Estimates for ideal, clean interfaces

According to ML-predicted r2SCAN+rVV10, the cubic Ba$_{3}$SnO(100)/cubic ZrW$_{2}$(110) interface has a work of separation of 2.2 J/m².
At the ML-predicted r2SCAN+rVV10 level, the cubic NdPdBi(110)/tetragonal Cu$_{2}$CdSnTe$_{4}$(101) interface shows a work of separation of 1.31 J/m².
According to ML-predicted r2SCAN+rVV10, the orthorhombic Ga(111)/cubic NiAl(110) interface has a work of separation of 2.29 J/m².
At the ML-predicted r2SCAN+rVV10 level, the hexagonal BN(0001)/cubic Mg$_{2}$Ge(110) interface shows a work of separation of 0.27 J/m².